Machine-learning estimates, not calculations

- PbS (110)/NaBr (110) interface: ML-estimated r²SCAN+rVV10 interface separation energy 0.72 J/m²
- NaTmS₂ (101̄4)/Sb₂Se₃ (100) interface: ML-estimated r²SCAN+rVV10 interface separation energy 0.31 J/m²
- BaTe₃ (100)/Pr₂O₂Te (101) interface: ML-estimated r²SCAN+rVV10 interface separation energy 0.59 J/m²
- Zr₂Se (110)/NbO (110) interface: ML-estimated r²SCAN+rVV10 interface separation energy 2.33 J/m²
- TiSi₂ (111) [Fddd]/SrNiF₆ (112̄0) interface: ML-estimated r²SCAN+rVV10 (remark: this method failed a lab check: work of separation) interface separation energy 2.32 J/m²
- Al (001)/MgO (110) interface: ML-estimated r²SCAN+rVV10 (remark: this method failed a lab check: a work of adhesion's change between two substrates) work of interfacial separation per unit area 1.68 J/m²
- Ar (111)/YOF (0001) interface: ML-estimated r²SCAN+rVV10 interface separation energy 0.14 J/m²
- AlAs (100)/Ag₂ZnSnS₄ (001) interface: ML-estimated r²SCAN+rVV10 interface separation energy 1.87 J/m²
- ThN (100)/Er (0001) interface: ML-estimated r²SCAN+rVV10 interface separation energy 2.28 J/m²
- PrMg₂ (110)/NiGe (101) interface: ML-estimated r²SCAN+rVV10 interface separation energy 2.62 J/m²
- NiAl(110) on TaB(101) (CrB structure): ML-estimated r²SCAN+rVV10 (remark: this method has passed no lab check, and failed one on pairs that react) work of interfacial separation per unit area 3.5 J/m²
- KF (100)/AlSb (110) interface: ML-estimated r²SCAN+rVV10 interface separation energy 0.24 J/m²
- HoTl (110)/Cr₅B₃ (101) interface: ML-estimated r²SCAN+rVV10 interface separation energy 3.56 J/m²
- TiAl (101)/GeSb₂Te₄ (0001) interface: ML-estimated r²SCAN+rVV10 (remark: this method failed a lab check: work of separation) interface separation energy 1.19 J/m²
- MoN (101̄0)/Ba₂NF (101̄4) interface: ML-estimated r²SCAN+rVV10 (remark: this method failed a lab check: work of separation) interface separation energy 1.98 J/m²
- Ag₂F (101̄0)/TaNi₂ (110) interface: ML-estimated r²SCAN+rVV10 interface separation energy 2.72 J/m²
- HoS (100)/Y₄C₅ (010) interface: ML-estimated r²SCAN+rVV10 interface separation energy 1.51 J/m²
- SrHg (111)/SrMg₂Sb₂ (0001) interface: ML-estimated r²SCAN+rVV10 (remark: this method failed a lab check: work of separation) interface separation energy 0.91 J/m²
- Ir(111) on TeO2(101) (paratellurite structure): ML-estimated r²SCAN+rVV10 (remark: this method failed a lab check: a work of adhesion's change between two substrates) work of interfacial separation per unit area 0.87 J/m²
- Cmcm ScGe2(021) on P63/mmc AuSn(10-10): ML-estimated r²SCAN+rVV10 interface separation energy 1.32 J/m²
- CuCl (110)/La₂Hf₂O₇ (110) interface: ML-estimated r²SCAN+rVV10 interface separation energy 0.58 J/m²
- Li₂PdO₂ (001)/LiO (0001) interface: ML-estimated r²SCAN+rVV10 interface separation energy 1.27 J/m²
- WC (101̄1)/NaInS₂ (101̄1) interface: ML-estimated r²SCAN+rVV10 (remark: this method failed a lab check: work of separation) interface separation energy 1.61 J/m²
- Fm-3m HfN(100) on Fm-3m Rh(100): ML-estimated r²SCAN+rVV10 interface separation energy 3.98 J/m²
- Nb (110)/BeAl₂O₄ (100) interface: ML-estimated r²SCAN+rVV10 (remark: this method failed a lab check: a work of adhesion's change between two substrates) work of interfacial separation per unit area 2.01 J/m²
- YRh₂ (111)/Li₂S (111) interface: ML-estimated r²SCAN+rVV10 (remark: this method failed a lab check: work of separation) interface separation energy 1.5 J/m²
- NiAl (110)/Cd (101̄0) interface: ML-estimated r²SCAN+rVV10 interface separation energy 1.73 J/m²
- PtGe₂ (010)/Ir (100) interface: ML-estimated r²SCAN+rVV10 interface separation energy 3.81 J/m²
- HoRh (111)/Al (100) interface: ML-estimated r²SCAN+rVV10 interface separation energy 3.49 J/m²
- Cu (001)/BaSO₄ (100) interface: ML-estimated r²SCAN+rVV10 (remark: this method failed a lab check: a work of adhesion's change between two substrates) work of interfacial separation per unit area 0.59 J/m²
- TaN (101̄1) [P6̄m2]/MgBr₂ (0001) interface: ML-estimated r²SCAN+rVV10 (remark: this method failed a lab check: work of separation) interface separation energy 0.45 J/m²
- LiTl (110)/V₃B₂ (100) interface: ML-estimated r²SCAN+rVV10 interface separation energy 2.42 J/m²